ML-r2SCAN gives the (110) ordered In₀.₅Ga₀.₅P surface (space group No. 122) an estimated surface band gap of 1.40 eV. ML-r2SCAN predicts that the (0001) AcYNd₂O₆ surface (space group No. 148) (remark: 4f levels left out) has an estimated surface band gap of 2.78 eV. ML-r2SCAN gives the (10-13) surface of KRbMo2WO10 (space group P3m1) an estimated surface band gap of 3.02 eV. ML-r2SCAN predicts that the (001) surface of YGe2 (space group Pnma) has an estimated surface band gap of 0.70 eV. ML-r2SCAN gives the (010) Ag₅LaRa₂S₆ surface (space group No. 12) an estimated surface band gap of 1.67 eV. ML-r²SCAN+rVV10 gives the (010) NaAg₂SbS₄ surface (space group No. 31) an estimated surface band gap of 0.99 eV. ML-r²SCAN+rVV10 gives the (013) In₂TeF₆ surface (space group No. 69) an estimated surface band gap of 2.01 eV. ML-r2SCAN predicts that the (11-20) surface of ScAlO3 (space group R-3c) has an estimated surface band gap of 4.42 eV.